crystal	space group	system	theory	remark	result
interface between CoSi and GaSb (110)	-	-	ML-r2SCAN	-	areal energy density of the interface 1.54 J m⁻²
Hf3Ti2Al4	C2/m, monoclinic	-	ML-r2SCAN	-	shear modulus G 74 GPa
Ti2TaNbC4(0001)	R-3m, rhombohedral	-	ML-r2SCAN	-	*COOH adsorption energy ΔE from r2SCAN -2.70 eV
In10SnS14(102)	Pm, monoclinic	-	ML-r2SCAN+rVV10	-	E_vac − E_VBM 5.73 eV
Cd2(SO4)(OH)2	C2/c	N on O's site	ML-HSE06	further charges may be stable	transition level ε(+1/0) measured from the VBM 0.84 eV
Ca2MgCu2	P4/mbm	(211) surface	ML-r2SCAN+rVV10	-	γ_surf 0.87 J m⁻²
LiAs	P21/c	-	ML-r2SCAN	without LO-TO splitting	highest optical phonon frequency at Γ 325 1/cm
YZn2Ga	P4/mmm, tetragonal	-	ML-r2SCAN	-	incompressibility 75 GPa
orthorhombic LaGaO3 (110)/orthorhombic Si2N2O (100) junction, fit 2	-	-	ML-r2SCAN+rVV10 with HSE06 band edges	-	E_v(LaGaO3) - E_v(Si2N2O) -0.05 eV
GaAlAs2	I-42d	Al on Ga's site, in the growth that favours it most	ML-r2SCAN with HSE06 band edges	further charges may be stable	defect formation energy at mid-gap -0.01 eV
silver-antimony-selenium glass (18 at.% Ag, 16 at.% Sb and 66 at.% Se)	-	-	ML-r2SCAN	a learned potential made the glass	DC dielectric constant 23.3
P63/mmc Ti(0001) on Pbam Ca2SnO4(010)	-	-	ML-r2SCAN+rVV10 with HSE06 band edges	this method failed a lab check	φ_Bn 0.47 eV
GaAs/Ga0.5625In0.4375Sb, (001) orientation, at the in-plane lattice constant of InAs0.6875Sb0.3125	-	-	ML-HSE06+SOC	this method failed a lab check	E_c(In0.4375Ga0.5625Sb) - E_c(GaAs) 0.69 eV
Mo3S4 on GaN(000-1)	-	-	ML-r2SCAN with HSE06 band edges	this method failed a lab check	φ_Bn 1.74 eV
Sb	R-3m	dilute Cu solute	ML-r2SCAN+rVV10	-	impurity solution energy relative to its pure element 1.14 eV
Li2TaO3(011)	Immm, orthorhombic	-	ML-r2SCAN+rVV10	-	γ_surf 1.10 J m⁻²